Surrogate-model predictions

{"formula": "Pnma BaI₂(100) with a Pm3̄m YAg(110) overlayer", "xc": "ML-predicted r²SCAN+rVV10", "remark": "this method failed a lab check: work of separation", "interfacial work of separation [J/m²]": 0.69}
{"formula": "I4/mmm WSi₂(110) with a Cmce Ga(100) overlayer", "xc": "ML-predicted r²SCAN+rVV10", "interfacial work of separation [J/m²]": 2.39}
{"formula": "P6̄m2 ZrTe(101̄0) with a Pm3̄m HoRh(110) overlayer", "xc": "ML-predicted r²SCAN+rVV10", "interfacial work of separation [J/m²]": 1.55}
{"formula": "F4̄3m GaP(110) with a P6₃/mmc Na₃Sb(101̄0) overlayer", "xc": "ML-predicted r²SCAN+rVV10", "interfacial work of separation [J/m²]": 0.49}
{"formula": "Fm3̄m KF(100) with a Pm3̄m VIr₃(110) overlayer", "xc": "ML-predicted r²SCAN+rVV10", "remark": "this method failed a lab check: work of separation", "interfacial work of separation [J/m²]": 0.82}
{"formula": "Fd-3m NdPt2(111) on Pm-3m ErMg(110)", "xc": "ML-predicted r²SCAN+rVV10", "interfacial work of separation [J/m²]": 2.93}
{"formula": "CuZn(110)/B-terminated MgB₂(0001) interface", "xc": "ML-predicted r²SCAN+rVV10", "remark": "this method has passed no lab check, and failed one on pairs that react", "interfacial work of separation [J/m²]": 3.51}
{"formula": "P6/mmm LaGa2(10-11) on Pnma Sn2S3(001)", "xc": "ML-predicted r²SCAN+rVV10", "remark": "this method failed a lab check: work of separation", "interfacial work of separation [J/m²]": 1.31}
{"formula": "Fm3̄m Pd(100) with a P3̄1c Ti₃O(0001) overlayer", "xc": "ML-predicted r²SCAN+rVV10", "interfacial work of separation [J/m²]": 5.77}
{"formula": "R3̄m KTbS₂(0001) with an I4₁md NbAs(101) overlayer", "xc": "ML-predicted r²SCAN+rVV10", "remark": "this method failed a lab check: work of separation", "interfacial work of separation [J/m²]": 0.32}
{"formula": "Ibam SiS₂(100) with a P6₃/mmc AgCoO₂(0001) overlayer", "xc": "ML-predicted r²SCAN+rVV10", "interfacial work of separation [J/m²]": 0.62}
{"formula": "Fm3̄m CaS(100) with an Immm V₃B₄(110) overlayer", "xc": "ML-predicted r²SCAN+rVV10", "remark": "this method failed a lab check: work of separation", "interfacial work of separation [J/m²]": 1.21}
{"formula": "R32 Ni₃S₂(101̄1) with a P6̄m2 MoC(112̄0) overlayer", "xc": "ML-predicted r²SCAN+rVV10", "interfacial work of separation [J/m²]": 2.74}
{"formula": "R3̄m RbYS₂(0001) with an Im3̄m Li(100) overlayer", "xc": "ML-predicted r²SCAN+rVV10", "remark": "this method failed a lab check: work of separation", "interfacial work of separation [J/m²]": 0.1}
{"formula": "I4/mmm Sr₄As₂O(001) with an I4₁/amd Zr₉S₂(001) overlayer", "xc": "ML-predicted r²SCAN+rVV10", "remark": "this method failed a lab check: work of separation", "interfacial work of separation [J/m²]": 1.65}
{"formula": "I4̄2m Cu₂CdSnTe₄(001) with a P6/mmm ThIr₅(0001) overlayer", "xc": "ML-predicted r²SCAN+rVV10", "remark": "this method failed a lab check: work of separation", "interfacial work of separation [J/m²]": 2.25}
{"formula": "Fm3̄m PbSe(111) with a Fm3̄m TaC(100) overlayer", "xc": "ML-predicted r²SCAN+rVV10", "remark": "this method failed a lab check: work of separation", "interfacial work of separation [J/m²]": 0.65}
{"formula": "Pnma SrTa₂O₆(100) with a Pnma K₂SO₄(001) overlayer", "xc": "ML-predicted r²SCAN+rVV10", "interfacial work of separation [J/m²]": 0.84}
{"formula": "P6₃mc MoN(112̄0) with a P6₃/mmc Pt₂B(0001) overlayer", "xc": "ML-predicted r²SCAN+rVV10", "interfacial work of separation [J/m²]": 3.03}
{"formula": "Ibam Ba₂ZnSb₂(010) with an I4̄2d CuInS₂(101) overlayer", "xc": "ML-predicted r²SCAN+rVV10", "interfacial work of separation [J/m²]": 0.83}
{"formula": "Pnma BiF₃(010) with a P4/mbm Ta₃B₂(110) overlayer", "xc": "ML-predicted r²SCAN+rVV10", "remark": "this method failed a lab check: work of separation", "interfacial work of separation [J/m²]": 1.96}
{"formula": "Fm3̄m TbTe(100) with a Cmcm CaTi₂O₄(001) overlayer", "xc": "ML-predicted r²SCAN+rVV10", "interfacial work of separation [J/m²]": 1.06}
{"formula": "F4̄3m CdS(110) with a P6/mmm NdGa₂(101̄1) overlayer", "xc": "ML-predicted r²SCAN+rVV10", "remark": "this method failed a lab check: work of separation", "interfacial work of separation [J/m²]": 1.44}
{"formula": "I4/mmm TiH2(101) on P4/nmm TaMoN(001)", "xc": "ML-predicted r²SCAN+rVV10", "interfacial work of separation [J/m²]": 1.51}